To the reader: each result here is what a machine-learned model estimates the named functional would give, not a calculation or measurement. Some random noise has been added.

If surrogate r²SCAN is used for the PtSn2/silicon(100) heterointerface hosting a single tellurium atom replacing Si (remark: an idealized interface), the resulting interfacial segregation energy is -2.0 eV.
Going by surrogate HSE, the E_b for neutral defects (energy released on pairing) for a vacancy of N next to interstitial Ag in wurtzite AlN (P63mc) should be about 4.77 eV.
What does surrogate HSE give for the binding energy (positive if they attract) (between neutral defects) of a nearest-neighbor Pd_Al–S_i pair in θ-alumina (C2/m)? 2.5 eV.
Within the surrogate r²SCAN approximation, the segregation energy (minimum dopant energy over interface sites minus its energy within the semiconductor) for the platinum silicide/SiGe(110) interface with one ruthenium atom in an interstitial position (remark: an idealized interface) takes the value -1.55 eV.
According to surrogate HSE, the pairing energy for neutral defects (isolated defects minus complex) for the Auᵢ–Y_In pair in bixbyite diindium trioxide equals about 0.41 eV.
Our surrogate r²SCAN estimate of the best-site segregation energy for the P_Ge substitutional defect at the junction of Er5Si3 and germanium(100) (remark: an idealized interface) is -2.13 eV.
We consider a N–Mn defect pair (N_O–Mn_i) in quartz-type GeO2, for which the surrogate HSE binding energy (positive if they attract) (between neutral defects) is 4.4 eV.
